Machine-learning estimates, not calculations

Task: estimate the ML-estimated r²SCAN+rVV10 result for the K(100) [Im-3m]/Bi2Te2Se(0001) [R-3m] interface (remark: this method failed a lab check: work of separation).
Answer: work of separation 0.63 J/m²

Q: What does ML-estimated r²SCAN+rVV10 give for the MgB2(10-10) [P6/mmm]/KAlF4(102) [P4/mbm] interface (remark: this method failed a lab check: work of separation)?
A: The work of separation is 0.61 J/m².

Task: estimate the ML-estimated r²SCAN+rVV10 result for the Bi2Ru2O7(111) [Fd-3m]/MgPSe3(0001) [R-3] interface (remark: this method failed a lab check: work of separation).
Answer: work of separation 0.64 J/m²

Q: What does ML-estimated r²SCAN+rVV10 give for the HfIr3(111) [Pm-3m]/K3P(10-10) [P6_3/mmc] interface (remark: this method failed a lab check: work of separation)?
A: The work of separation is 1.16 J/m².

Q: What does ML-estimated r²SCAN+rVV10 give for P4/mbm Hf3Si2(111) on Fm-3m Cu(100)?
A: The work of separation is 3.34 J/m².

Q: What does ML-estimated r²SCAN+rVV10 give for the RbLaO2(10-14) [R-3m]/TiS3(001) [P2_1/m] interface?
A: The work of separation is 0.55 J/m².

Task: estimate the ML-estimated r²SCAN+rVV10 result for the Os(0001) [P6_3/mmc]/Mo(111) [Im-3m] interface.
Answer: work of separation 5.04 J/m²

Task: estimate the ML-estimated r²SCAN+rVV10 result for Fdd2 Y3Ge5(001) on Pm-3m RuAl(100).
Answer: work of separation 5.53 J/m²

Q: What does ML-estimated r²SCAN+rVV10 give for R-3m KLaS2(0001) on Pca21 ZrO2(100)?
A: The work of separation is 0.29 J/m².

Q: What does ML-estimated r²SCAN+rVV10 give for Cmcm LaRh(010) on Cmcm YGe(010)?
A: The work of separation is 2.01 J/m².

Q: What does ML-estimated r²SCAN+rVV10 give for the NbN(10-10) [P-6m2]/Ba2In2O5(100) [Ima2] interface (remark: this method failed a lab check: work of separation)?
A: The work of separation is 1.82 J/m².

Q: What does ML-estimated r²SCAN+rVV10 give for the Ir(111)/TiSi-ended Ti5Si3(0001) interface (remark: this method has passed no lab check, and failed one on pairs that react)?
A: The work of separation is 5.19 J/m².